Estimates for ideal, clean interfaces

compound; functional; work of separation (WoS) [J/m²]
R-3c LaCuO3(10-14) on Fm-3m Co2MnGa(110); surrogate r2SCAN+rVV10; 3.26